Values estimated by a neural network (not calculations):

Task: estimate the ML model of a dielectric-dependent hybrid+SOC result for a Sr0.5Pb0.5Hf0.25Sn0.75O3/KTa0.75Nb0.25O3 heterostructure (substrate: YGa0.25Lu0.75O3(001)) (remark: this method failed a lab check).
Answer: conduction band offset of the second layer with respect to the first layer -1.35 eV

Task: estimate the ML model of a dielectric-dependent hybrid+SOC result for a NaTa0.5Nb0.5O3/LaAl0.75Sc0.25O3 heterostructure (substrate: LaGaO3(001)) (remark: this method failed a lab check).
Answer: conduction band offset of the second layer with respect to the first layer 2.28 eV

Task: estimate the ML model of a dielectric-dependent hybrid+SOC result for a LaAlO3/LaGaO3 heterostructure (substrate: BiAlO3(001)) (remark: this method failed a lab check).
Answer: conduction band offset of the second layer with respect to the first layer -0.06 eV

Q: What does an ML model of a dielectric-dependent hybrid+SOC give for a LaLuO3/KTa0.25Sb0.75O3 heterostructure (substrate: BaTiO3(001)) (remark: this method failed a lab check)?
A: The conduction band offset of the second layer with respect to the first layer is -4.04 eV.

Q: What does an ML model of a dielectric-dependent hybrid+SOC give for a β-Al1.25In0.5Ga0.25O3/β-Al1.25In0.25Ga0.5O3 heterostructure (substrate: β-AlGaO3(010)) (remark: this method failed a lab check)?
A: The conduction band offset of the second layer with respect to the first layer is 0.43 eV.

Q: What does an ML model of a dielectric-dependent hybrid+SOC give for β-Al0.5Ga1.5O3/β-Al0.25In0.25Ga1.5O3 on β-Al0.5Ga1.5O3(001) (remark: this method failed a lab check)?
A: The conduction band offset of the second layer with respect to the first layer is -0.42 eV.

Q: What does an ML model of a dielectric-dependent hybrid+SOC give for a Sr0.5Pb0.5Hf0.5Ti0.5O3/YLuO3 heterostructure (substrate: KTaO3(001)) (remark: this method failed a lab check)?
A: The conduction band offset of the second layer with respect to the first layer is 2.60 eV.

Q: What does an ML model of a dielectric-dependent hybrid+SOC give for a β-Al0.75Ga1.25O3/β-Al1.25In0.25Ga0.5O3 heterostructure (substrate: β-Al0.5Ga1.5O3(010)) (remark: this method failed a lab check)?
A: The conduction band offset of the second layer with respect to the first layer is -0.07 eV.

Q: What does an ML model of a dielectric-dependent hybrid+SOC give for a β-AlGaO3/β-In0.25Ga1.75O3 heterostructure (substrate: β-Al1.25Ga0.75O3(001)) (remark: this method failed a lab check)?
A: The conduction band offset of the second layer with respect to the first layer is -1.26 eV.

Q: What does an ML model of a dielectric-dependent hybrid+SOC give for a SrGeO3/PbZr0.5Sn0.5O3 heterostructure (substrate: GdScO3(001)) (remark: this method failed a lab check)?
A: The conduction band offset of the second layer with respect to the first layer is 1.64 eV.

Task: estimate the ML model of a dielectric-dependent hybrid+SOC result for a Ba0.5Sr0.5HfO3/SrZrO3 heterostructure (substrate: LaScO3(001)) (remark: this method failed a lab check).
Answer: conduction band offset of the second layer with respect to the first layer -0.15 eV

Q: What does an ML model of a dielectric-dependent hybrid+SOC give for a K0.5Ag0.5NbO3/KTaO3 heterostructure (substrate: Ba0.5Sr0.5TiO3(001)) (remark: this method failed a lab check)?
A: The conduction band offset of the second layer with respect to the first layer is 0.59 eV.

Task: estimate the ML model of a dielectric-dependent hybrid+SOC result for β-AlGaO3/β-Al0.25In0.5Ga1.25O3 on β-Al0.5Ga1.5O3(010) (remark: this method failed a lab check).
Answer: conduction band offset of the second layer with respect to the first layer -1.48 eV

Task: estimate the ML model of a dielectric-dependent hybrid+SOC result for a PbTiO3/LaSc0.25Lu0.75O3 heterostructure (substrate: SrSnO3(001)) (remark: this method failed a lab check).
Answer: conduction band offset of the second layer with respect to the first layer 3.45 eV

Task: estimate the ML model of a dielectric-dependent hybrid+SOC result for NaTa0.25Sb0.75O3/AgTaO3 on BaSn0.25Ti0.75O3(001) (remark: this method failed a lab check).
Answer: conduction band offset of the second layer with respect to the first layer 0.72 eV

Q: What does an ML model of a dielectric-dependent hybrid+SOC give for a PbTiO3/LaAl0.25Sc0.75O3 heterostructure (substrate: BaTiO3(001)) (remark: this method failed a lab check)?
A: The conduction band offset of the second layer with respect to the first layer is 2.82 eV.

Task: estimate the ML model of a dielectric-dependent hybrid+SOC result for a β-AlIn0.5Ga0.5O3/β-Al1.5Ga0.5O3 heterostructure (substrate: β-Al1.25In0.5Ga0.25O3(−201)) (remark: this method failed a lab check).
Answer: conduction band offset of the second layer with respect to the first layer 0.83 eV

Q: What does an ML model of a dielectric-dependent hybrid+SOC give for a β-Al1.25Ga0.75O3/β-Ga2O3 heterostructure (substrate: β-Al0.75In0.25GaO3(001)) (remark: this method failed a lab check)?
A: The conduction band offset of the second layer with respect to the first layer is -1.12 eV.

Q: What does an ML model of a dielectric-dependent hybrid+SOC give for β-Ga2O3/β-Al1.5In0.5O3 on β-Al0.25In0.25Ga1.5O3(−201) (remark: this method failed a lab check)?
A: The conduction band offset of the second layer with respect to the first layer is 1.06 eV.

Task: estimate the ML model of a dielectric-dependent hybrid+SOC result for β-Al0.5In0.5GaO3/β-Al0.25In0.5Ga1.25O3 on β-Ga2O3(010) (remark: this method failed a lab check).
Answer: conduction band offset of the second layer with respect to the first layer -0.19 eV

Q: What does an ML model of a dielectric-dependent hybrid+SOC give for a SrSnO3/Sr0.5Pb0.5TiO3 heterostructure (substrate: K0.5Na0.5Ta0.25Nb0.75O3(001)) (remark: this method failed a lab check)?
A: The conduction band offset of the second layer with respect to the first layer is -0.27 eV.

Q: What does an ML model of a dielectric-dependent hybrid+SOC give for a Sr0.5Ca0.5ZrO3/Ba0.5Pb0.5HfO3 heterostructure (substrate: SrTiO3(001)) (remark: this method failed a lab check)?
A: The conduction band offset of the second layer with respect to the first layer is -1.23 eV.

Task: estimate the ML model of a dielectric-dependent hybrid+SOC result for a LaScO3/CaSnO3 heterostructure (substrate: LaScO3(001)) (remark: this method failed a lab check).
Answer: conduction band offset of the second layer with respect to the first layer -2.37 eV

Task: estimate the ML model of a dielectric-dependent hybrid+SOC result for a β-Al0.5In0.5GaO3/β-Al1.25In0.5Ga0.25O3 heterostructure (substrate: β-AlGaO3(−201)) (remark: this method failed a lab check).
Answer: conduction band offset of the second layer with respect to the first layer 0.54 eV